Formula, Symmetry, Method, Estimated absorption onset energy minus bandgap [eV]
orthorhombic U2O(NO4)2, Cmce, ML-r2SCAN+U shifted to the HSE06 gap, 0.124